{"compound": "AuY3", "space_group": "Pm-3n", "system": "(111) face", "method": "ML-DFT-PBEsol", "work function φ [eV]": 3.0}
{"compound": "H4InRb", "space_group": "I4_1/a", "system": "T/K = 300", "method": "ML-DFT (r2SCAN)", "phonon thermal conductivity of the isotopically pure crystal [W/(m K)]": 1.3}
{"compound": "F6GeSn", "space_group": "C2/c", "method": "ML-DFT (r2SCAN)", "effective mass of a hole (m*h) [m₀]": 2.9}
{"compound": "PbZrO3–BaSn0.25Ti0.75O3 heterointerface, coherently strained to (001)-oriented PrScO3", "method": "an ML model of a dielectric-dependent hybrid+SOC", "remark": "this method failed a lab check", "hole barrier from the first layer into the second layer [eV]": 0.9}
{"compound": "C3ScSi3SnTaTi4", "space_group": "Pmm2", "system": "(111) face", "method": "ML-DFT (r2SCAN)", "surface energy per unit area [J/m^2]": 1.7}
{"compound": "film of V3Ge on Ge(111)", "method": "ML-DFT (r2SCAN)", "interfacial energy σ [J/m^2]": 1.0}
{"compound": "Ag3I2P3Sr4", "space_group": "R3m", "method": "ML-DFT-PBEsol", "shear modulus [GPa]": 22}
{"compound": "Ba2MgO3", "space_group": "C2/c", "method": "ML-hybrid DFT (HSE06)", "estimated band gap Eg [eV]": 5.0}
{"compound": "non-crystalline Si0.94Nb0.06O2.03", "method": "ML-r2SCAN+rVV10", "remark": "a learned potential made the glass", "ΔEf [eV/atom]": -3.0}
{"compound": "a-Ta0.6Al0.4O2.1–Ge interface", "method": "ML-r2SCAN with hybrid band edges", "remark": "a learned potential made the glass; this method failed a lab check", "electron injection barrier [eV]": 2.1}
{"compound": "Cr(110) on CeO2(111) (fluorite structure)", "method": "ML-r2SCAN+rVV10 with HSE06 band edges", "Schottky barrier height for electrons [eV]": 0.6}
{"compound": "cubic YRh2(110) deposited on trigonal Ho2O2Se(01-11)", "method": "ML-r2SCAN+rVV10 with HSE06 band edges", "remark": "this method failed a lab check; 4f levels left out", "Schottky barrier height for electrons [eV]": 1.2}
{"compound": "Cu8GaHf2Mn", "space_group": "Pm", "method": "ML-r2SCAN, from the Fermi surface", "average plasma frequency ωp [eV]": 3.2}
{"compound": "Rb3YV2O8", "space_group": "P-3m1", "system": "interstitial V", "method": "an ML model of the study of a defect (r2SCAN, against HSE06's band edges)", "remark": "further charges may be stable", "ΔEf of the defect at midgap under optimal growth conditions for its formation [eV]": 0.5}
{"compound": "N8NbO16Sb7Sr8", "space_group": "C2/m", "method": "ML-r2SCANh", "remark": "without LO-TO splitting", "highest optical phonon frequency at Γ [cm⁻¹]": 951}
{"compound": "film of V5Si3 on 4H-SiC(0001)", "method": "ML-r2SCAN with HSE06 band edges", "remark": "this method failed a lab check", "Schottky barrier height for electrons [eV]": 1.2}
{"compound": "Ag2GeMgS4", "space_group": "C2", "method": "ML-DFT (r2SCAN)", "ΔHf [eV/atom]": -0.6}
{"compound": "rhombohedral Bi(0001) deposited on cubic CdF2(111), coincidence cell 2", "method": "ML-r2SCAN+rVV10 with HSE06 band edges", "remark": "this method failed a lab check", "Schottky barrier height for electrons [eV]": 0.4}
{"compound": "Ir2S6SeSnU", "space_group": "P3m1", "method": "ML-r2SCAN+rVV10", "estimated band gap Eg [eV]": 0.0}
{"compound": "Os11RhSi12", "space_group": "P3", "method": "ML-r2SCAN, quasi-harmonic to first order", "average linear CTE at 300 K (r2SCAN) [ppm/°C]": 4}
{"compound": "Cu3IrO5", "space_group": "P-1", "method": "ML-DFT (r2SCAN)", "estimated band gap Eg [eV]": 0.0}
{"compound": "monolayer SnSe on Pt(111)", "method": "ML-r2SCAN+rVV10 with HSE06 band edges", "remark": "this method failed a lab check", "Schottky barrier height for electrons [eV]": 0.9}
{"compound": "AlGaP (93.75% Al)–Zn0.875Cd0.125S0.25Se0.75 heterointerface, coherently strained to (001)-oriented AlP", "method": "ML-HSE06+SOC", "remark": "this method failed a lab check", "hole barrier from the first layer into the second layer [eV]": -0.1}
{"compound": "non-crystalline Ge0.71Ta0.29O2.145", "method": "an ML model of a learned potential", "mass density [g/cm³]": 4.3}